Surrogate-model predictions

- Pm-3m ZrIr3(100) on I-42m Cu2CdGeTe4(001): estimated r2SCAN+rVV10 (remark: this method failed a lab check: work of separation) work of interfacial separation 2.82 J/m2
- film of MnO(100) on SrMg₂N₂(0001): estimated r2SCAN+rVV10 work of interfacial separation 1.45 J/m2
- film of PtSb(10-10) on ScS(100): estimated r2SCAN+rVV10 work of interfacial separation 1.12 J/m2
- film of TiSb₂(112) on NbAu₂(10-10): estimated r2SCAN+rVV10 work of interfacial separation 3.42 J/m2